Estimates, from a fitted model

Columns: ML-estimated phonon thermal conductivity [W m⁻¹ K⁻¹]; ML-estimated volume per atom [Å³]; ML-estimated compression modulus [GPa]
YGeBi3Te7 | 0.52, 32, 37.8
Mo5SnB2 | 10, 13.4, 247
potassium sodium beryllium antimonide K₄Na₂Be₃Sb₄ | 1.4, 30, 23.4
Mn₂Te₀.₉₁As₀.₀₉ (P4/nmm, no. 129) | 2.3, 19.3, 43.8
intermetallic Sr₅Be₆Al₂ | 3.8, 23, 41.6
CoGeOSe | 5.0, 17.8, 39.0
Cr₃GeNa₃O₇Sr₃ | 2.8, 14.8, 75
Pnma Cr0.19Mn0.81P | 11, 12.6, 135
MoO₆Sb₃ | 2.1, 15.7, 36.4
Dy₆Se₁₄Si₂Zn | 0.9, 24, 63
intermetallic NaGa₂ (P6₃/mmc, no. 194) | 1.5, 21, 40.2
PrPtPb2 | 1.6, 25, 81
MgCd2Sb2 | 0.74, 27, 42.8
barium dysprosium gallium sulfide Ba₂DyGaS₅ | 1.0, 26, 51
OsAs2S | 11, 18.0, 116
SbPS3 | 1.2, 25, 18.6